# ML estimates for materials that may not exist (not first-principles results)

A neutral oxygen vacancy in ZnVO3 (space group Cmcm) (O-rich) was studied in ML-r²SCAN+U, where its formation energy equals 4.83 eV. A neutral Pd vacancy in SrPdP (space group P63/mmc) (Pd-rich) was studied in ML-r2SCAN meta-GGA, where its formation energy equals 1.34 eV. A neutral calcium vacancy in Ca20Zn3InGa12Ni4 (space group P1) (Ca-rich) was studied in ML-r2SCAN meta-GGA, where its formation energy equals 1.06 eV. Within ML-r2SCAN meta-GGA, a neutral oxygen vacancy in GaSiO3 (space group I4_1/a) (O-rich) is found to have a formation energy of 4.77 eV.